Estimated by a model fitted to DFT

- SiC, substitutional Mo on the C sublattice diffusing with a C vacancy in the +3 charge state, 4H: ML-r2SCAN migration barrier 4.98 eV